Rough figures, taken from calculations and perturbed at random.

Note that the approximate r²SCAN migration barrier along [0 0 1] for Al migration by the interstitial mechanism in SnO2 (P42/mnm, rutile, charge +3) is about 0.37 eV.
For gallium antimonide (110) contacted by Re2P (remark: this method failed its lab check), we find the approximate r²SCAN with HSE06 band edges electron injection barrier to be 0.09 eV.
For the electron injection barrier for Fm-3m TiN(100) on Pnma GeSe(100) (remark: this method failed a lab check: a barrier's change between two metals on one substrate), the approximate r²SCAN+rVV10 with HSE06 band edges value is 0.30 eV.
With exchange and correlation described by approximate HSE06, the binding energy of the complex for neutral pair from neutral constituents (positive if bound) for N_S–H_i in tungstenite (WS2) (P6_3/mmc, no. 194) is 4.2 eV.
The approximate HSE06 prediction for the ΔE_seg (Si0.75Ge0.25 bulk → interface) of Br (interstitial) at the boundary between the Si0.75Ge0.25 layer and the underlying Si(001) (2D concentration of 1.69×10¹⁴ atoms per cm²) (remark: the alloy is an ordered stand-in) is 0.04 eV.
The approximate r²SCAN result for the relative energy of the most stable configuration found at 3.43 Å separation (q = 0, closest pair set to zero) of Cl_O–Zn_Al in α-Al2O3 is about 0.21 eV.
